Learned estimates of DFT results for possibly hypothetical materials.

ML-DFT-r2SCAN gives Co2RuAl3 (space group P4/mmm, #123) an elastic constant (C66) of 149.2 GPa.
ML-DFT-r2SCAN predicts that Ta5Ag (space group Cmmm, #65) has an elastic constant (C66) of 73.4 GPa.
ML-DFT-r2SCAN predicts that TaSiIr2 (space group Cmcm, #63) has an elastic constant (C66) of 122.8 GPa.
ML-r²SCAN+U predicts that NiBi2Te2O10 (space group P-1, #2) has an elastic constant (C66) of 56.5 GPa.
ML-DFT-r2SCAN gives V2MnCoIr2Ta2 (space group P-4m2, #115) an elastic constant (C66) of 76.5 GPa.
ML-DFT-r2SCAN predicts that YScO3 (space group Pnma, #62) has an elastic constant (C66) of 105.1 GPa.
ML-r²SCAN+rVV10 predicts that Sr4N2TeS2 (space group C2/m, #12) has an elastic constant (C66) of 23.3 GPa.
ML-DFT-r2SCAN gives Sc3PTe2 (space group C2/m, #12) an elastic constant (C66) of 47.0 GPa.
ML-DFT-r2SCAN gives LuPtTi (space group Pnma, #62) an elastic constant (C66) of 54.4 GPa.
ML-r²SCAN+rVV10 predicts that Ti2V2Co (space group I4/mmm, #139) has an elastic constant (C66) of 62.1 GPa.
ML-DFT-r2SCAN predicts that Ba6Sr2LiAl6In6 (space group Amm2, #38) has an elastic constant (C66) of 26.5 GPa.
ML-DFT-r2SCAN gives Ba7Tl2O6F8 (space group C2/m, #12) an elastic constant (C66) of 26.2 GPa.
ML-r²SCAN+rVV10 gives SrInBi2 (space group C2/c, #15) an elastic constant (C66) of 16.5 GPa.
ML-DFT-r2SCAN gives AgSb5Si (space group P4/mmm, #123) an elastic constant (C66) of 29.0 GPa.
ML-DFT-r2SCAN predicts that La2Ag4Ga3Ni (space group C2/m) has an elastic constant (C66) of 18.7 GPa.
ML-DFT-r2SCAN gives La2Fe4GaSi3 (space group P-4m2, #115) an elastic constant (C66) of 54.0 GPa.